Task: estimate the ML-r2SCAN+rVV10 result for the Al–In antisite pair in ordered In0.5Al0.5Sb in I-42d (charge: 0).
Answer: E_f (close antisite pair) 0.1 eV

Q: What does ML-r²SCAN give for the Co–Hf antisite pair in HfCo2 in Fd-3m (charge: 0)?
A: The E_f (close antisite pair) is 1.7 eV.

Task: estimate the ML-r²SCAN result for the Ag–Y antisite pair in AgYS2 in R-3m (charge: 0).
Answer: E_f (close antisite pair) 2.0 eV

Q: What does ML-r2SCAN+rVV10 give for the Ge–Te antisite pair in Sc4GeTe4 in C2/m (charge: 0)?
A: The E_f (close antisite pair) is 1.2 eV.

Task: estimate the ML-r²SCAN result for H and Mg on each other's sites in MgH4C4O6 in C2/c (charge: 0).
Answer: E_f (close antisite pair) 2.2 eV

Task: estimate the ML-r²SCAN result for the Na–Zn antisite pair in Na3Zn6TeO8 in Pmn21 (charge: 0).
Answer: E_f (close antisite pair) 0.3 eV

Task: estimate the ML-r²SCAN result for the Ru–Ge antisite pair in YRuGe in Pnma (charge: 0).
Answer: E_f (close antisite pair) 2.0 eV

Q: What does ML-r²SCAN give for the Zn–Ir antisite pair in IrPtZnGa in Pmmm (charge: 0)?
A: The E_f (close antisite pair) is 1.0 eV.

Q: What does ML-r²SCAN give for Sc and Pd on each other's sites in ScPdGa4 in Cmcm (charge: 0)?
A: The E_f (close antisite pair) is 1.7 eV.

Task: estimate the ML-r²SCAN result for the Ga–Ti antisite pair in Ga4TiO8 in C2/m (charge: 0).
Answer: E_f (close antisite pair) 0.2 eV

Task: estimate the ML-r²SCAN result for the Mg–Ag antisite pair in Ca6MgAg in I4/mmm (charge: 0).
Answer: E_f (close antisite pair) 0.0 eV

Q: What does ML-r2SCAN+rVV10 give for the Y–Pt antisite pair in Y2Pt in R-3m (charge: 0)?
A: The E_f (close antisite pair) is 4.0 eV.

Q: What does ML-r²SCAN give for S and Sb on each other's sites in Sb5S8 in F-43m (charge: 0)?
A: The E_f (close antisite pair) is 1.5 eV.

Task: estimate the ML-r²SCAN result for the Co–Mg antisite pair in MgCoGe in P4/nmm (charge: 0).
Answer: E_f (close antisite pair) 2.4 eV

Q: What does ML-r²SCAN give for the Au–Ga antisite pair in Ca2AuGa3Al4 in P-4m2 (charge: 0)?
A: The E_f (close antisite pair) is -0.1 eV.

Task: estimate the ML-r²SCAN result for the Zr–Rh antisite pair in ZrVRh6 in P4/mmm (charge: 0).
Answer: E_f (close antisite pair) 2.0 eV

Q: What does ML-r²SCAN give for Ni and Ti on each other's sites in Ti3NiC4 in Immm (charge: 0)?
A: The E_f (close antisite pair) is 2.7 eV.

Q: What does ML-r²SCAN give for the Pt–Ag antisite pair in Ba8PtAg2In in P2/m (charge: 0)?
A: The E_f (close antisite pair) is 0.0 eV.

Task: estimate the ML-r²SCAN result for Al and In on each other's sites in Al6InSb3P4 in I-4 (charge: 0).
Answer: E_f (close antisite pair) -0.1 eV

Q: What does ML-r2SCAN+rVV10 give for the Cd–Zn antisite pair in BeZnCd2HgSe5 in P4/n (charge: 0)?
A: The E_f (close antisite pair) is -0.1 eV.

Task: estimate the ML-r²SCAN result for the Al–Si antisite pair in LaAlSi2 in P-3m1 (charge: 0).
Answer: E_f (close antisite pair) 1.1 eV

Task: estimate the ML-r²SCAN result for the Ni–Ga antisite pair in Ni3InGa2 in P-3m1 (charge: 0).
Answer: E_f (close antisite pair) 0.9 eV

Task: estimate the ML-r²SCAN result for the Mn–Ni antisite pair in MnNi2Pt in P4/mmm (charge: 0).
Answer: E_f (close antisite pair) 0.8 eV

Q: What does ML-r²SCAN give for F and O on each other's sites in Y7O5F11 in C2 (charge: 0)?
A: The E_f (close antisite pair) is 0.1 eV.

Task: estimate the ML-r2SCAN+rVV10 result for Ru and Ge on each other's sites in LaRuGe in P63/mmc (charge: 0).
Answer: E_f (close antisite pair) 1.5 eV

Q: What does ML-r²SCAN give for the K–Cd antisite pair in KCd2GaS4 in Pmn21 (charge: 0)?
A: The E_f (close antisite pair) is 1.4 eV.

Task: estimate the ML-r²SCAN result for the Tm–Ga antisite pair in TmZnGa in P63/mmc (charge: 0).
Answer: E_f (close antisite pair) 3.6 eV

Task: estimate the ML-r²SCAN result for Ir and Mo on each other's sites in MoCoIr2 in Ama2 (charge: 0).
Answer: E_f (close antisite pair) 1.0 eV

Task: estimate the ML-r²SCAN result for S and Ti on each other's sites in Ti4TeC2S in P63/mmc (charge: 0).
Answer: E_f (close antisite pair) 7.8 eV

Q: What does ML-r2SCAN+U give for the Sr–Cu antisite pair in Sr3CuCoO6 in C2/c (charge: 0)?
A: The E_f (close antisite pair) is 3.2 eV.

Task: estimate the ML-r²SCAN result for the Se–Pd antisite pair in PdSe3 in Im-3 (charge: 0).
Answer: E_f (close antisite pair) 1.8 eV

Q: What does ML-r²SCAN give for the Ti–Zr antisite pair in ordered SrZr0.5Ti0.5O3 in P4mm (charge: 0)?
A: The E_f (close antisite pair) is -0.1 eV.